## In$_{0.1875}$Al$_{0.8125}$Sb/Zn$_{0.1875}$Mg$_{0.8125}$Se$_{0.75}$Te$_{0.25}$ (substrate: GaSb(001))
ML-HSE06 with spin–orbit coupling results
remark: this method failed a lab check
CBM of Zn$_{0.1875}$Mg$_{0.8125}$Se$_{0.75}$Te$_{0.25}$ relative to In$_{0.1875}$Al$_{0.8125}$Sb: -0.3 eV

## ZnSe$_{0.9375}$Te$_{0.0625}$/Ge (substrate: ZnSe(001))
ML-HSE06 with spin–orbit coupling results
remark: this method failed a lab check
CBM of Ge relative to ZnSe$_{0.9375}$Te$_{0.0625}$: -0.1 eV